ML-r²SCAN predicts that ErSb2 (Pnnm, No. 58) has a max. plasma freq. of 4.97 eV.
ML-r²SCAN gives Rh6Sc5Y (Cmmm, No. 65) a max. plasma freq. of 4.52 eV.
ML-r²SCAN predicts that ZrTi4 (I4/mmm) has a max. plasma freq. of 3.88 eV.
ML-r²SCAN gives AlIr2Ba2Si3 (Cm, No. 8) a max. plasma freq. of 4.31 eV.
ML-r²SCAN predicts that Be5Ge (C2/m, No. 12) has a max. plasma freq. of 8.40 eV.
ML-r²SCAN predicts that ZrCo3Ir2Al2 (P-4m2) has a max. plasma freq. of 3.40 eV.
ML-r²SCAN predicts that Ag6NiCoBa4Ge8 (P-4m2, No. 115) has a max. plasma freq. of 3.94 eV.
ML-r2SCAN+rVV10 gives Cd2SnGeAs4 (I-42m) a max. plasma freq. of 0.61 eV.
ML-r²SCAN predicts that LaVOPu2 (C2/m, No. 12) has a max. plasma freq. of 1.70 eV.
ML-r²SCAN gives Ag4MgBa2O3 (P-4m2, No. 115) a max. plasma freq. of 3.77 eV.
ML-r²SCAN gives MgRhCaF (P4/nmm, No. 129) a max. plasma freq. of 3.35 eV.
ML-r²SCAN predicts that BaAuZn (Immm) has a max. plasma freq. of 4.84 eV.